Throughout this document, values are a machine-learned model's estimates of what the named functional would produce, not calculations or measurements. Some random noise has been added.

ML-HSE06 predicts the defect-pair binding energy (all species neutral, positive for attraction) for a single vanadium atom replacing Ge and O substituting for Si on neighbouring sites in SiGe, ordered as zinc blende (the real alloy is random) to be 2.1 eV.
Checked the ML-HSE06 neutral complex binding energy for the first-neighbour pair formed by O substituting for Ge and Mo on the Ge sublattice in Ge (Fd-3m) and got 2.05 eV.
At the ML-HSE06 level, the incremental binding energy (separate cluster and interstitial minus the combined complex, all neutral) for Ge containing an interstitial Ta atom attached to the P3V complex is 3.3 eV.
Estimated binding energy for the nearest-neighbour configuration of the Sc interstitial and Cd on a host lattice site in silicon (remark: all defects neutral) (ML-HSE06): 2.4 eV.
Our ML-HSE06 estimate of the interstitial trapping energy for germanium containing an interstitial Co atom attached to a vacant site bordered by three Be in substitutional positions (remark: all defects neutral) is 1.7 eV.
The ML-HSE06 number for the association energy (energy released on pairing, with all species neutral) of the C_i defect as a nearest neighbour of vanadium substituting for Si in SiGe (F-43m) is 2.8 eV.
Estimated pair dissociation energy (energy needed to split the neutral pair into isolated neutral defects) for a vacancy with a substitutional Sr atom as its nearest neighbour in Ge (ML-HSE06): 3.0 eV.
The ML-HSE06 number for the binding energy of the added interstitial of a monovacancy with three Sb substituted in its first shell in silicon with one Co atom in an interstitial position attached (remark: all defects neutral) is 2.5 eV.
